ML estimates for possibly hypothetical materials (not first-principles results).

We ran ML-r²SCAN on InAlP2 (001) covered by Hf2Ni and found that its interface energy is -0.4 J/m².

When Pt2CuB (Cmcm, No. 63) is calculated with ML-r²SCAN, the shear modulus is 58 GPa.

When a C-for-Ga substitution in AgGaSeS (Cc, No. 9) is calculated with ML-HSE (remark: further charges may be stable), the transition level above valence band (0/-1) is 1.2 eV.

When Sb (0001) bonded to CaTiO3 (100) (orthorhombic perovskite type) is calculated with ML-r2SCAN+rVV10 with HSE06 band edges, the electron barrier is 0.7 eV.